monolayer HfS₂/Al(111) interface
functional: ML-r2SCAN+rVV10
unrelaxed W_sep: 0.51 J/m^2

GaAsSb (Sb content 37.5%)/Zn₀.₀₆₂₅Cd₀.₅Mg₀.₄₃₇₅S interface, pseudomorphic on InAs(001)
functional: ML-HSE06 + SOC
remark: this method failed a lab check
conduction-band offset (Zn₀.₀₆₂₅Cd₀.₅Mg₀.₄₃₇₅S minus GaAs₀.₆₂₅Sb₀.₃₇₅): 0.31 eV